At the ML-r2SCAN+rVV10 with HSE06 band edges level, rhombohedral ZnPdF6 (01-12) on top of orthorhombic SrCaSn (100) shows a valence offset (film less substrate) of -2.88 eV.
According to ML-r2SCAN0, a neutral vacant O site (Va(O)) in Ca3Sn2O7 in Cmc21, no. 36 (O-rich) has a formation energy of 4.73 eV.
At the ML-r2SCAN with HSE06 band edges level, a ScRh3 contact on GaAs (001) (remark: this method failed a lab check) shows an electron barrier of 0.48 eV.
At the ML-DFT (r2SCAN) level, Y in Al at 900 K shows a free energy of segregation to grain boundaries of -0.90 eV.
At the ML-r2SCAN on a learned potential's paths level, Co migration by the vacancy mechanism in W2Co3Rh3 in P-6m2 (path: the easiest) shows a migration barrier of 1.73 eV.
According to an ML model of a dielectric-dependent hybrid + spin-orbit coupling, the SrHfO3/Ba0.5Pb0.5HfO3 heterojunction, coherently strained to (001)-oriented SrZrO3 (remark: this method failed a lab check) has an electron barrier from the first layer into the second of -1.24 eV.
According to ML-r2SCAN+D3, melt-quenched amorphous Se0.76Si0.13Sb0.11 (remark: a learned potential made the glass) has a predicted gap without tail states of 1.56 eV.
According to ML-DFT (r2SCAN), ScMoAl in Amm2, no. 38 has a bulk modulus of 127 GPa.
According to ML-r2SCAN+D4, the (301) facet of NSb in Pnma, no. 62 has a surface energy of 0.17 J/m².
According to ML-r2SCAN+rVV10, Sr2InTlTe5 in Cmc21, no. 36 has a predicted band gap of 0.47 eV.
According to ML-r2SCAN+U, CuMg6CoO8 in P4/mmm, no. 123 has a plasma frequency of 1.58 eV.
According to ML-r2SCAN with HSE06's shift, amorphous Zn53Si29Hf13In5 oxide (remark: a learned potential made the glass; this method failed a lab check) has a predicted Tauc gap of 3.92 eV.
At the ML-DFT (r2SCAN) level, the (02-21) facet of Rb2Y3BO4N2 in R-3m, no. 166 (from the bulk band edges) shows an ionization energy of 3.41 eV.
At the ML-r2SCAN+rVV10 with HSE06 band edges level, corundum-structured Ga2O3 (0001) with an Ir (111) overlayer shows an electron barrier of 2.37 eV.
According to ML-DFT (r2SCAN), the (105) facet of Re3Ni4 in I4/mmm, no. 139 has a work function of 5.04 eV.
According to ML-r2SCAN+rVV10 with HSE06 band edges, Hf-terminated SrHfO3 (010) with a Co (0001) overlayer has an electron barrier of 2.58 eV.